Within ML-r²SCAN+rVV10, HgZnSe₂ (Pmn2₁, #31) (at 300 K) is found to have a lattice thermal conductivity at a crystallite size of 100 nm of 0.74 W/(m K).
CaPrLiTe₃ (P2₁/m, #11) (at 300 K) was studied in ML-r²SCAN+rVV10, where its lattice thermal conductivity at a crystallite size of 100 nm equals 1.32 W/(m K).